Formula; Method; Grain-boundary segregation free energy ΔG_seg [eV]
Li in hcp Co at 600 K; ML-DFT (r2SCAN); -0.20